The ML-estimated highest phonon frequency of ZnCu6Ni3W3O19 is close to 820 cm⁻¹.
The ML-estimated highest phonon frequency of Na2CoC2 is close to 1588 cm⁻¹.
The ML-estimated highest phonon frequency of Sr3AsCl3 is close to 194 cm⁻¹.